Er1 O9 Ru2 Zn3 in P6₃/mmc by ML-DFT-r2SCAN → bulk modulus B0 179 GPa
Ba2 Ga4 Hf1 Ir4 in Cmcm, migration of the Ga interstitial, path: the easiest by ML-r²SCAN on a learned potential's paths → migration barrier 0.65 eV